Machine-learning estimates, not calculations

Task: estimate the estimated r2SCAN+rVV10 result for cubic MgPd(110)/cubic Al(100).
Answer: ideal work of separation 2.51 J/m^2

Q: What does estimated r2SCAN+rVV10 give for monoclinic HfTe3(001)/cubic Ir(100)?
A: The ideal work of separation is 1.91 J/m^2.